Surrogate-model predictions

monoclinic HfO₂ (#14), Li–O complex (Liᵢ–O_Hf)
functional: ML-hybrid DFT (HSE06)
binding energy E_b for O_Hf⁰ + Liᵢ¹⁺ ⇌ (O_Hf–Liᵢ)¹⁺ (> 0 is attractive): 1.08 eV